Properties predicted by machine learning for materials that may not exist

| Crystal | Symmetry | Theory | Predicted energy gap [eV] |
|---|---|---|---|
| Mg4ZnS5 | I-4m2 | ML-r2SCAN meta-GGA | 3.62 |